Output of a DFT surrogate:

Crystal, Symmetry, Theory, Result
Ba9Ti2V2InPd3N6, "P63/mmc, No. 194", ML-r²SCAN, size of the spin polarisation at Fermi level 5.0 %
Ge6Rh2Al, "R-3m, No. 166", ML-r²SCAN, elastic constant (C13) 80 GPa
Al5Ga2Sn4, "C2/m, No. 12", ML-r²SCAN, absorption of a small sphere in water (700 to 1350 nm) 1.29 μm²/μm³
NiCr3(WO4)6, "R3, No. 146", ML-r2SCAN+U, estimated least direct gap slope with log volume 0.68 eV
CaIn2CoSe5, I-4, ML-r2SCAN shifted to the HSE06 gap, estimated onset above band gap 0.115 eV
SbAlSe3, "R3m, No. 160", ML-r2SCAN+rVV10, highest phonon frequency 376 cm-1
RhCu5Ga2, "Pbam, No. 55", ML-r²SCAN, sunlight absorbed by an opaque piece 32.8 %
BaLaTe2, "P-3m1, No. 164", ML-r2SCAN+rVV10, reflectance (550 nm) 15.7 %
Nd8P3S4F, R-3m, ML-r2SCAN+rVV10, wavelength (dip in reflectance) 574 nm
CdTlVCl6, "C2, No. 5", ML-r2SCAN+U+rVV10, volume 28.0 Å³/atom
NiFe3O5F, "C2, No. 5", ML-r2SCAN+U, largest atomic moment 4.0 μB
Sc2SeO6, P42/mnm, ML-r2SCAN+U, gap slope with pressure 27 meV/GPa